Estimates for ideal, clean interfaces

Zr3Te(110) (I-4)/Mg2NF(101) (I41/amd) by estimated r2SCAN+rVV10 (remark: this method failed a lab check: work of separation) -> ideal work of separation 2.15 J m⁻²